Estimated by a model fitted to DFT

hexagonal Li3P (0001) covered by monoclinic NbSb2 (20-1) / ML-estimated r2SCAN+rVV10 (remark: this method failed a lab check: work of separation) / work of separation 0.62 J m⁻²
tetragonal CdZnTe2 (001) [zincblende (100)] covered by tetragonal Ti4O5 (100) / ML-estimated r2SCAN+rVV10 (remark: this method failed a lab check: work of separation) / work of separation 1.21 J m⁻²
tetragonal TiGa3 (001) covered by bcc Li (110) / ML-estimated r2SCAN+rVV10 / work of separation 2.02 J m⁻²
cubic CdS (111)A covered by hexagonal LaGa2 (0001) / ML-estimated r2SCAN+rVV10 (remark: this method failed a lab check: work of separation) / work of separation 2.59 J m⁻²